The (100) surface of V5ReN3 (Cm) was studied in ML-r²SCAN, where its surface energy γ equals 2.47 J m⁻².
Within ML-r2SCAN+rVV10, V2AlC(0001) with a Tc(0001) overlayer (remark: this method failed a lab check) is found to have an ideal work of separation (W_sep) of 5.73 J m⁻².
Within ML-r²SCAN, a ScNi/Si(111) Schottky contact, with Pt segregation is found to have an energy per unit interface area of -1.02 J m⁻².
Within ML-r²SCAN, AlY on top of a-SiO2 (remark: a learned potential made the glass) is found to have an unrelaxed Wad of 2.35 J m⁻².
Within ML-r²SCAN, NbScSr2O6 (#14) is found to have an estimated energy gap of 3.56 eV.
Fe14Co3Gd2 (#166) was studied in ML-r²SCAN, where its shear modulus G equals 69 GPa.
Within ML-r²SCAN, AuCo3Sb12 (#148) is found to have a plasma frequency ωp of 2.28 eV.
Within ML-r2SCAN+rVV10 with HSE06 band edges, CuGaS2(110)/RbErO2(0001) (remark: 4f levels left out) is found to have a valence band step from RbErO2 to CuGaS2 of -1.17 eV.
V_Ti^0 in CoNi9Ti2 (#123) (Ti-rich limit) was studied in ML-r²SCAN, where its formation energy equals 3.53 eV.
Within ML-r2SCAN+rVV10, a-Al–In–O (23.2 at.% Al, 16.8 at.% In and 60 at.% O) (remark: a learned potential made the glass) is found to have a modulus of elasticity of 129 GPa.
Within ML-r²SCAN, BiAlCdTe (#25) is found to have a plasma frequency ωp of 1.06 eV.
Within ML-r²SCAN, Al3MgY2 (#194) is found to have an estimated energy gap of 0.00 eV.